compound & symmetry & method & static dielectric constant \\
\hline
CaGdSiO4F & C2/c & ML-r²SCANh & 13.7 \\
orthorhombic La2ZnS4 & Pnma & ML-r²SCAN and r²SCAN+rVV10 & 13.6 \\
Ba3Ga2(PO4)4 & P21/c & ML-r2SCAN & 9.2 \\
Y5Lu3Co2Te5O30 & Pmc21 & ML-r2SCAN & 15.3 \\
hexagonal SrIn2N2 & P63/mmc & ML-r2SCAN & 17.1 \\
cubic Th3Pd3Sb4 & I-43d & ML-r2SCAN & 33.0 \\
monoclinic Na2SrPuO4 & P2/m & ML-r²SCAN, with HSE06's ε∞ & 13.1 \\
tetragonal LiCd2GaS4 & I-42m & ML-r2SCAN & 8.3 \\